Machine-learning estimates, not calculations

When O at an interstitial site paired with one Li atom in an interstitial position at nearest-neighbour distance in monoclinic ZrO2 (space group P21/c) is calculated with estimated HSE06, the reaction energy gain for Li_i(+1) + O_i(0) → Li_i–O_i(+1) is 0.2 eV.

We ran ML-predicted HSE06 on N replacing an O atom paired with interstitial Cr in α-Al2O3 and found that its complex binding energy for total charge +3 is 0.84 eV.

When a nearest-neighbor pair of a Cr_i interstitial and carbon substituting for zinc in wurtzite ZnO is calculated with ML-estimated HSE06, the energy gain upon C_Zn(+2) + Cr_i(+3) → C_Zn–Cr_i(+5) is -0.97 eV.

We ran ML-estimated HSE06 on the first-neighbour pair formed by In on the C sublattice and one N atom in place of a host C atom in 4H-SiC and found that its binding energy (positive if they attract) (In_C(+1) + N_C(+1) → In_C–N_C(+2)) is 0.1 eV.

When Mg substituting for Hf paired with an O interstitial in monoclinic HfO2 (space group P21/c) is calculated with ML-predicted HSE06, the binding energy (attraction positive) for Mg_Hf(-2) + O_i(0) → Mg_Hf–O_i(-2) is 0.6 eV.

We ran estimated HSE06 on chlorine at a phosphorus site next to nitrogen replacing a phosphorus atom in zinc-blende GaP and found that its energy gain upon Cl_P(0) + N_P(0) → Cl_P–N_P(0) is 0.36 eV.

When an O interstitial beside N on the C site in diamond is calculated with ML-HSE06, the Fermi-level-dependent binding energy at the conduction band's bottom is 2.62 eV.

When a vacancy of Zn next to interstitial O in InGaZnO4 (space group P2/m) (an ordered alloy) is calculated with surrogate HSE06, the charge-neutral pair binding energy is 1.99 eV.

When Al on W's site next to Nb on W's site in bulk 2H-WSe2 is calculated with ML-predicted HSE06, the defect-pair binding energy for Al_W(0) + Nb_W(-1) + h⁺ → Al_W–Nb_W(0) is 0.26 eV.

We ran ML-predicted HSE06 on iron in place of one aluminum atom next to manganese replacing an aluminum atom in wurtzite AlN and found that its charge-conserving binding energy for Fe_Al(0) + Mn_Al(+2) → Fe_Al–Mn_Al(+2) is -0.01 eV.

When the H_i defect immediately neighbouring Ta occupying one Ga site in β-Ga2O3 is calculated with ML-estimated HSE06, the charge-conserving binding energy for Ta_Ga(+2) + H_i(+1) → Ta_Ga–H_i(+3) is -0.69 eV.

When the F_Te-Cu_i pair in zinc-blende CdTe is calculated with ML-predicted HSE06, the energy lowering upon pairing, F_Te(-1) + Cu_i(+1) → F_Te–Cu_i(0) is 0.79 eV.

When the Nb_Sn-Re_Sn complex in tetragonal rutile SnO2 is calculated with ML-predicted HSE06, the binding energy (positive if they attract) (Nb_Sn(+1) + Re_Sn(+1) → Nb_Sn–Re_Sn(+2)) is -0.14 eV.

When the first-neighbour pair formed by a single K interstitial and the O_i defect in α-quartz SiO2 is calculated with surrogate HSE06, the binding energy associated with K_i(+1) + O_i(-2) → K_i–O_i(-1) is 3.01 eV.

We ran ML-HSE06 on F on O's site next to interstitial Li in bixbyite In2O3 and found that its E_B (neutral) is -0.35 eV.

When the Ag_Ga-Cl_i pair in zinc-blende GaAs is calculated with ML-HSE06, the binding energy (positive if they attract) (Ag_Ga(-1) + Cl_i(+1) → Ag_Ga–Cl_i(0)) is 0.73 eV.